Surrogate-model predictions

Formula, Space group, Case, Functional, Remark, Location of ε(-2/-4) above the valence band edge [eV]
HfO2, Pca21, Na_Hf substitutional defect as a nearest neighbour of Cu at an interstitial site, ML-estimated HSE06, shallow levels aren't counted, 5.48